Nb2AlC/Si(100) interface
functional: ML-r²SCAN
areal energy density of the interface: 0.64 J m⁻²

W on α-Ga2O3(0001)
functional: ML-r²SCAN
areal energy density of the interface: 0.80 J m⁻²

Ti5Ge3/CdTe(001) interface
functional: ML-r²SCAN
areal energy density of the interface: 0.61 J m⁻²

NbO/CdTe(110) interface
functional: ML-r²SCAN
areal energy density of the interface: -0.27 J m⁻²

ZrNi/AlGaAs2(001) interface
functional: ML-r²SCAN
areal energy density of the interface: -0.01 J m⁻²

PdBi2 on AlGaSb2(001)
functional: ML-r²SCAN
areal energy density of the interface: 0.55 J m⁻²

AgZn/AlGaN2(000-1) interface
functional: ML-r²SCAN
areal energy density of the interface: 1.61 J m⁻²

NiGa/CdS(0001) interface
functional: ML-r²SCAN
areal energy density of the interface: 0.79 J m⁻²

YPb3/4H-SiC(0001) interface
functional: ML-r²SCAN
areal energy density of the interface: 1.28 J m⁻²

PdTe/c-BN(110) interface
functional: ML-r²SCAN
areal energy density of the interface: 3.40 J m⁻²

ScB2/Si(100) interface, with segregated H
functional: ML-r²SCAN
areal energy density of the interface: 1.38 J m⁻²

GdB2 on ZnS(001)
functional: ML-r²SCAN
areal energy density of the interface: -0.71 J m⁻²

TiNi3/Si(100) interface
functional: ML-r²SCAN
areal energy density of the interface: 0.47 J m⁻²

V5Si3/GaN(000-1) interface
functional: ML-r²SCAN
areal energy density of the interface: 2.19 J m⁻²

Ti3Ga/SiGe(110) interface
functional: ML-r²SCAN
areal energy density of the interface: 0.11 J m⁻²

ScB2/GaN(0001) interface
functional: ML-r²SCAN
areal energy density of the interface: -0.51 J m⁻²

NbB2 on AlSb(110)
functional: ML-r²SCAN
areal energy density of the interface: 1.24 J m⁻²

ErSi/diamond(100) interface
functional: ML-r²SCAN
areal energy density of the interface: 3.78 J m⁻²

Hf4CuSi4/ZnO(0001) interface
functional: ML-r²SCAN
areal energy density of the interface: -2.81 J m⁻²

OsB2/AlN(0001) interface
functional: ML-r²SCAN
areal energy density of the interface: 2.35 J m⁻²

PtSn2/CdTe(001) interface
functional: ML-r²SCAN
areal energy density of the interface: 0.64 J m⁻²

W5Si3/diamond(100) interface
functional: ML-r²SCAN
areal energy density of the interface: 4.13 J m⁻²

TiZn2 on Ge(111)
functional: ML-r²SCAN
areal energy density of the interface: 0.54 J m⁻²

V2H/In2AsP(110) interface
functional: ML-r²SCAN
areal energy density of the interface: 0.63 J m⁻²

PdSn3/AlGaN2(000-1) interface
functional: ML-r²SCAN
areal energy density of the interface: 1.75 J m⁻²

Cu2As/InAs(100) interface
functional: ML-r²SCAN
areal energy density of the interface: 0.49 J m⁻²

ScNiSi/BeTe(110) interface
functional: ML-r²SCAN
areal energy density of the interface: 0.32 J m⁻²

ScNi2Ga/Si(100) interface, with segregated Sc
functional: ML-r²SCAN
areal energy density of the interface: -0.20 J m⁻²

YAg/Si(100) interface, with segregated N
functional: ML-r²SCAN
areal energy density of the interface: -0.71 J m⁻²

TaIr3/In2AsP(110) interface
functional: ML-r²SCAN
areal energy density of the interface: 1.23 J m⁻²

Li/InP(110) interface
functional: ML-r²SCAN
areal energy density of the interface: -3.06 J m⁻²

RhBi on 3C-SiC(001)
functional: ML-r²SCAN
areal energy density of the interface: 1.03 J m⁻²